Neither calculated nor measured, every value below is a machine-learned model's estimate of what the named method would find. Some random noise has been added.

The relaxed work of adhesion that ML-estimated DFT (r2SCAN) assigns to an overlayer of Pd (111) on X2 oxyorthosilicate-structured Y2SiO5 (001) with N at a coverage of 1/2 ML at the buried interface (remark: not checked against measurements) is 0.0 J m⁻².
System: Rh (111) on SiO2 (111) (α-cristobalite type) with 10.5 N atoms per square nanometre between them (remark: this method failed a lab check: a work of adhesion's change between two substrates); functional: ML-estimated r2SCAN+rVV10; relaxed work of adhesion: 0.4 J m⁻².
Here the work of separation (relaxed separated slabs minus the joined interface, per unit area, with the impurity on its preferred side) for SiO2 (101) (α-cristobalite type) covered first with H at an areal density of 2.4 nm^-2 and then with Co (0001) (remark: not checked against measurements) is given by ML-estimated DFT (r2SCAN) as 0.0 J m⁻².
For ZrO2 (001) (tetragonal zirconia type) coated with In (101), with 9.7 atoms/nm² of C at the boundary (remark: this method failed a lab check: a work of adhesion's change between two substrates), ML-estimated r2SCAN+rVV10 gives the work of adhesion (energy per area to part the interface into relaxed surfaces, leaving the impurity where the energy is lower) as 0.56 J m⁻².
The short answer is that the ML-estimated DFT (r2SCAN) relaxed separation work (lower of the values for leaving the impurity on the film or on the substrate) for RuAl (110)/rock salt-structured NaCl (110) with an amount of F equivalent to 0.50 ML between film and substrate (remark: not checked against measurements) is 0.02 J m⁻².
